{"compound": "Pt(111)/C40-type TaSi₂(0001) stack", "method": "ML-r2SCAN+rVV10", "remark": "this method failed a lab check", "ideal work of separation [J m⁻²]": 5.23}
{"compound": "Pd(111) on Mo2N(101) (anti-anatase structure)", "method": "ML-r2SCAN+rVV10", "remark": "this method failed a lab check", "ideal work of separation [J m⁻²]": 3.55}
{"compound": "Cu(111)/anti-rutile-type Ti₂N(111) stack", "method": "ML-r2SCAN+rVV10", "remark": "this method failed a lab check", "ideal work of separation [J m⁻²]": 2.79}
{"compound": "Cu(001)/fluorite-type CaF₂(111) stack", "method": "ML-r2SCAN+rVV10", "remark": "this method failed a lab check", "ideal work of separation [J m⁻²]": 0.45}
{"compound": "NiAl(110)/scheelite-type PbWO₄(001) stack", "method": "ML-r2SCAN+rVV10", "remark": "this method failed a lab check", "ideal work of separation [J m⁻²]": 0.64}
{"compound": "W(110) on Ta-ended Ta2B(001) (CuAl2 structure)", "method": "ML-r2SCAN+rVV10", "remark": "this method failed a lab check", "ideal work of separation [J m⁻²]": 5.77}
{"compound": "Na(110)/Ca-terminated orthorhombic perovskite-type CaSnO₃(010) stack", "method": "ML-r2SCAN+rVV10", "remark": "this method failed a lab check", "ideal work of separation [J m⁻²]": 0.60}
{"compound": "Mo(110)/Ti-terminated 211 MAX-type Ti₂GaC(0001) stack", "method": "ML-r2SCAN+rVV10", "remark": "this method failed a lab check", "ideal work of separation [J m⁻²]": 5.18}
{"compound": "W(110)/CuAl2-type Mo₂B(101) stack", "method": "ML-r2SCAN+rVV10", "remark": "this method failed a lab check", "ideal work of separation [J m⁻²]": 5.47}
{"compound": "Rh(111)/TaN(110) (rock salt type) stack", "method": "ML-r2SCAN+rVV10", "remark": "this method failed a lab check", "ideal work of separation [J m⁻²]": 4.85}
{"compound": "Cu(001)/ζ-Fe2N-type Mo₂C(110) stack", "method": "ML-r2SCAN+rVV10", "remark": "this method failed a lab check", "ideal work of separation [J m⁻²]": 3.47}
{"compound": "Nb(110)/δ-MoN-type MoN(0001) stack", "method": "ML-r2SCAN+rVV10", "remark": "this method failed a lab check", "ideal work of separation [J m⁻²]": 5.33}
{"compound": "Cu(001)/fluorite-type BaF₂(110) stack", "method": "ML-r2SCAN+rVV10", "remark": "this method failed a lab check", "ideal work of separation [J m⁻²]": 0.42}
{"compound": "RuAl(110)/Mg-terminated aluminium diboride-type MgB₂(0001) stack", "method": "ML-r2SCAN+rVV10", "remark": "this method failed a lab check", "ideal work of separation [J m⁻²]": 3.21}
{"compound": "Ni(111)/B-terminated aluminium diboride-type VB₂(0001) stack", "method": "ML-r2SCAN+rVV10", "remark": "this method failed a lab check", "ideal work of separation [J m⁻²]": 4.63}
{"compound": "Al(111)/zircon-type YVO₄(100) stack", "method": "ML-r2SCAN+rVV10", "remark": "this method failed a lab check", "ideal work of separation [J m⁻²]": 0.78}